CaPbF₆ (Fm3̄m) by ML-r2SCAN meta-GGA → conduction-band effective mass 0.97 m_0
Re3Tc on amorphous ZrO2 by ML-r2SCAN meta-GGA (remark: a learned potential made the glass; this method failed a lab check) → effective work function 4.23 eV
MgMnSiO₄ (R3̄), (112̄0) face by ML-r2SCAN+U → surface formation energy 1.16 J/m2
Th₂COTe (P3m1) by ML-r2SCAN, quasi-harmonic to first order → direction-averaged linear expansion coefficient αL(300 K) computed with the r2SCAN functional 8.3 ppm/K
crystalline Sc₃Ni–amorphous ZrO₂ interface, with 7 interfacial O atoms per nm² by ML-r2SCAN meta-GGA (remark: a learned potential made the glass; this method failed a lab check) → effective work function 3.45 eV
W₅Ni₂ (I4/mmm), (001) face by ML-r2SCAN meta-GGA → work function φ 4.81 eV
Li2HgSiSe4 (Pc) by ML-HSE06 hybrid DFT → ε_inf 5.38
SrZr₀.₅Sn₀.₅O₃/YIn₀.₇₅Lu₀.₂₅O₃ heterojunction on KTaO₃(001) by an ML model of a dielectric-dependent hybrid + SOC (remark: this method failed a lab check) → conduction-band edge of YIn₀.₇₅Lu₀.₂₅O₃ above that of SrZr₀.₅Sn₀.₅O₃ -0.75 eV
amorphous As27Sb9Se64 by ML-r2SCAN+D3 (remark: a learned potential made the glass) → ΔEf -0.04 eV/atom
NiZnW₂O₈ (P1) by ML-HSE06 hybrid DFT → predicted bandgap energy 4.18 eV
FrBrF (I4/mmm), (107) face, from the bulk band edges by ML-HSE06 hybrid DFT → ionization energy 6.33 eV
MgV₂Bi₁₂O₂₄ (P1̄), single Bi ↔ Mg site swap, charge: 0 by ML-r2SCAN meta-GGA → energy cost of swapping two nearby atoms 1.01 eV
Ba₂Sr₉Ca₂Tb₄O₁₉ (Pnma), temperature: 300 K by ML-r2SCAN meta-GGA → κ_lat without phonon-isotope scattering 2.48 W/mK
LaAu₂O₄ (C2/m), (001) face by ML-r2SCAN meta-GGA → ionization energy 5.71 eV
monolayer MoS2 on NiTe2 by ML-r2SCAN+rVV10 → energy per unit area to separate the interface into unrelaxed slabs 0.30 J/m2
RuPt5 (Cmmm) by ML-r2SCAN meta-GGA → ħω_p 5.74 eV